Estimated by a model fitted to DFT

Calculations on the Pd(100)/ScAl3(111) interface with surrogate r2SCAN+rVV10 yield a work of separation of 4.51 J m⁻².

With surrogate r2SCAN+rVV10, we obtain for the Pd2Si(11-21)/ZnTe(110) interface (remark: this method failed a lab check: work of separation) a work of separation of 0.89 J m⁻².